# Properties predicted by machine learning for materials that may not exist (not first-principles results)

ML-r2SCAN+rVV10 run on La₆TeO₁₂ in #148, (0001) surface plane finished: E_surf = 0.90 J/m2
ML-r²SCAN run on Ni4GaGe in Pmc21, (010) surface finished: E_surf = 1.78 J/m2
an ML model of a dielectric-dependent hybrid + SOC run on SrHfₓTi₁₋ₓO₃ (x = 0.5)/KₓAg₁₋ₓSbO₃ (x = 0.5) heterostructure, coherently strained to (001)-oriented LaIn₀.₂₅Y₀.₇₅O₃ (remark: this method failed a lab check) finished: valence band step from K₀.₅Ag₀.₅SbO₃ to SrHf₀.₅Ti₀.₅O₃ = -0.51 eV
ML-GGA-PBEsol run on Pb₃Sn in #123, (112) surface plane finished: workfunction = 3.91 eV
ML-r²SCAN run on Y₇La in #38, single Y ↔ La site swap, charge: 0 finished: formation energy of a pair of neighbouring anti-site defects = -0.05 eV
ML-r²SCAN run on LaCuZn2Ga in Imm2 finished: intraband plasma frequency = 5.07 eV
ML-r²SCAN run on CsNd2CuS4 in Cmcm, at 300 K finished: isotopically pure κph = 2.35 W m-1 K-1
ML-r²SCAN run on Li₃NbO₄ (trilithium niobate) in #12 finished: electronic contribution to the dielectric constant from r2SCAN = 3.93
ML-HSE06, on the structure from r2SCAN+U run on Rb₃CoO₄ in #44 finished: ε_inf = 2.98
ML-r2SCAN+U and HSE06 run on NaDyNiTeO₆ in #146 finished: ε_inf = 3.67
ML-r²SCAN run on Rh impurity in Cu at T = 700 K finished: GB segregation free energy = -0.13 eV
ML-HSE run on Ba₂As₂Te₂O₁₁ in #11 finished: ε_inf = 3.31
ML-r2SCAN+rVV10 run on KCaSn in P1 finished: E_form = -0.48 eV per atom
ML-r2SCAN+rVV10 run on C₁₂H₈O₁₄Sr₂ in #2, (010) surface plane finished: ionization potential (IP) = 6.23 eV
ML-r²SCAN run on Sr₃Lu₂In₂O₉ in #155 finished: electronic contribution to the dielectric constant from r2SCAN = 3.85
ML-r2SCAN+U run on Ba3Ni2O8 in C2/m finished: K0 = 73 GPa
ML-r²SCAN run on Ta₄Ni₂N in #227 finished: estimated Eg = 0.00 eV
ML-r²SCAN run on Ti (titanium) in #194, dilute solid solution of germanium finished: solution energy E_sol (elemental solute reference) = -1.35 eV
ML-r2SCAN+rVV10 run on FrHBrCl in #6, (101) surface plane, from the bulk band edges finished: ionization potential (IP) = 6.57 eV
ML-r2SCAN+rVV10 with HSE06 band edges run on Ga₂TeSe₂ in #109, Te antisite on the Se site (TeSe), growth conditions giving the lowest defect formation energy (remark: further charges may be stable) finished: defect formation enthalpy with the Fermi energy at midgap = 0.12 eV
ML-r²SCAN run on HfZrSn2Rh12 in P4/mmm finished: estimated Eg = 0.00 eV
ML-HSEsol run on Li₂Ni₃Pd₂CuIn₃ in #44 finished: estimated Eg = 0.00 eV
ML-r2SCAN+rVV10 run on amorphous Hf₀.₆₉Zr₀.₂₂Nb₀.₀₉O₂.₀₄ (remark: a learned potential made the glass) finished: mass density (ρ) = 8.18 g/cc
ML-r²SCAN run on Mg₈ZrN₉ in #139 finished: K0 = 148 GPa